At the ML-r2SCAN+rVV10 level, Sc2Mn4Zn3Se3 (scandium manganese zinc selenide) (Cmcm, orthorhombic) shows a B0 of 67 GPa.